Na3LiSb4Pd2O14 (space group C2/c), at 300 K / ML-r2SCAN meta-GGA / median phonon lifetime (heat-carrying modes) 10.4 ps
monoclinic CuMn3O8 (space group C2/m, no. 12), evaluated at temperature T = 300 K / ML-r2SCAN+U / median phonon lifetime (heat-carrying modes) 8.0 ps
cubic Si3P4 (space group P-43m, no. 215), evaluated at temperature T = 300 K / ML-r2SCAN meta-GGA / median phonon lifetime (heat-carrying modes) 28.0 ps
orthorhombic Cd2O3F (space group Amm2, no. 38), evaluated at temperature T = 300 K / ML-r2SCAN+U / median phonon lifetime (heat-carrying modes) 6.3 ps
monoclinic BaHI3O9 (space group P21/c, no. 14), evaluated at temperature T = 300 K / ML-r2SCAN meta-GGA / median phonon lifetime (heat-carrying modes) 6.3 ps
monoclinic NaLi3Hf3ThF20 (space group C2/c, no. 15), evaluated at temperature T = 300 K / ML-r2SCAN meta-GGA / median phonon lifetime (heat-carrying modes) 5.5 ps
Cu2MgSiTeSe3 (space group Cm), at 300 K / ML-r2SCAN+rVV10 / median phonon lifetime (heat-carrying modes) 47 ps
Ca25Mg7O32 (space group Fmmm), at 300 K / ML-r2SCAN meta-GGA / median phonon lifetime (heat-carrying modes) 13.2 ps
monoclinic ordered Ba0.75Sr0.25Sc2O4 (space group P21/c, no. 14), evaluated at temperature T = 300 K / ML-r2SCAN meta-GGA / median phonon lifetime (heat-carrying modes) 8.1 ps
trigonal CaZrWO6 (space group P-31c, no. 163), evaluated at temperature T = 300 K / ML-r2SCAN meta-GGA / median phonon lifetime (heat-carrying modes) 7.7 ps
MgBeO2 (space group I-42d), at 300 K / ML-r2SCAN meta-GGA / median phonon lifetime (heat-carrying modes) 8.8 ps
chalcopyrite ZnSnSb2, evaluated at temperature T = 300 K / ML-r2SCAN+rVV10 / median phonon lifetime (heat-carrying modes) 108 ps
orthorhombic Sr2HfS4 (space group Pbca, no. 61), evaluated at temperature T = 300 K / ML-r2SCAN meta-GGA / median phonon lifetime (heat-carrying modes) 9.0 ps
PdSrS3 (space group C2/m), at 300 K / ML-r2SCAN+rVV10 / median phonon lifetime (heat-carrying modes) 7.2 ps
tetragonal SrCaLaGaO4 (space group P4mm, no. 99), evaluated at temperature T = 300 K / ML-r2SCAN+rVV10 / median phonon lifetime (heat-carrying modes) 4.3 ps
orthorhombic BaAuSF (space group Cmme, no. 67), evaluated at temperature T = 300 K / ML-r2SCAN meta-GGA / median phonon lifetime (heat-carrying modes) 12.8 ps